Estimates, from a fitted model

For each compound: ML-estimated bulk modulus K [GPa]; ML-estimated formation enthalpy [eV per atom]; ML-estimated thermal conductivity [W/(cm K)]; ML-estimated volume per atom [Å³/atom]; ML-estimated melting point [K]
YCd2O4, 130 -2.25 0.032 13.8 1718
RbV(GeO3)2, 78 -2.18 0.030 14.0 1567
Fe(ClO3)3, 23 -0.30 0.025 14.6 443
bismuth arsenide, 44 -0.04 0.063 28 716
As0.01Bi1.99Se3, 41 -0.28 0.012 28 969
In8Fe4Gd, 80 -0.15 0.09 19.5 1216
NdCrS4, 78 -1.39 0.021 20 1490
LaMn0.71Ga0.29O3, 160 -3.01 0.027 12.1 1948
Dy2SnS2, 62 -1.79 0.10 24 1741
CsTi3, 26 0.08 0.070 30 1206
MgMn3Ge2, 80 -0.20 0.045 15.5 1250
O3SmSr, 110 -3.30 0.023 15.7 2254
SmYTaPO8, 150 -3.43 0.028 12.7 2052
Al(NiB)2, 190 -0.37 0.34 9.3 1492
Ce0.7Nd0.3C0.99, 80 -0.45 0.042 18.9 1929
CBr, 12 0.10 0.027 21 574
Eu2WSe5, 39 -1.34 0.012 27 1376
MgGaH5, 21 -0.03 0.031 11.4 464
Ba2Sr2As2O, 46 -1.79 0.009 29 1644
rubidium barium orthophosphate, 53 -3.00 0.015 16.3 1531
La0.49Eu0.51Pd3, 120 -0.74 0.20 17.9 1713
V4Ge24, 90 -0.03 0.13 17.5 924
Zr0.02Ho0.98, 41 -0.07 0.09 31 1653
Ce0.93La0.07O1.885, 190 -3.80 0.09 13.6 2720